Estimates for ideal, clean interfaces

[ML-predicted r2SCAN+rVV10] Fm-3m PrH2(111) on I4/mmm Sm2O2Te(101) (remark: this method failed a lab check: work of separation): interface separation energy = 1.18 J m-2
[ML-predicted r2SCAN+rVV10] hexagonal Nb2AlC(0001)/cubic ZrRh3(100): interface separation energy = 5.88 J m-2
[ML-predicted r2SCAN+rVV10] F-43m TiCoSb(110) on Pnma Sr3GeO(100): interface separation energy = 1.33 J m-2
[ML-predicted r2SCAN+rVV10] hexagonal BaAgP(10-12)/monoclinic SrBi2O4(100): interface separation energy = 0.57 J m-2
[ML-predicted r2SCAN+rVV10] trigonal SiTe2(01-11)/tetragonal MoSi2(101): interface separation energy = 1.56 J m-2
[ML-predicted r2SCAN+rVV10] P6/mmm SrPd5(0001) on P63/mmc Ti(10-10): interface separation energy = 5.24 J m-2
[ML-predicted r2SCAN+rVV10] TiAl(101) on Ta-terminated 211 MAX-structured Ta2AlC(0001) (remark: this method has passed no lab check, and failed one on pairs that react): work of interfacial separation per unit area = 4.42 J m-2
[ML-predicted r2SCAN+rVV10] R-3m Sb(0001) on F-43m GaP(111)A (remark: this method failed a lab check: work of separation): interface separation energy = 0.87 J m-2
[ML-predicted r2SCAN+rVV10] hcp Os(10-10)/orthorhombic BaCu2Se2(100) (remark: this method failed a lab check: work of separation): interface separation energy = 2.69 J m-2
[ML-predicted r2SCAN+rVV10] NaCl-type ThSe(100)/tetragonal ZnF2(100) (remark: this method failed a lab check: work of separation): interface separation energy = 1.11 J m-2
[ML-predicted r2SCAN+rVV10] rhombohedral ZnPtF6(01-12)/monoclinic Nb2O5(100): interface separation energy = 0.72 J m-2
[ML-predicted r2SCAN+rVV10] cubic Laves phase PrPt2(110)/cubic Rb2O(110) (remark: this method failed a lab check: work of separation): interface separation energy = 1.55 J m-2